Cu3VS4 (P-43m), Si on V's site by ML-HSE06 (remark: further charges may be stable) → transition level above valence band (0/-1) 0.4 eV
GeSi3 (10-11) (#187) by ML-r2SCAN → ionization energy 5.0 eV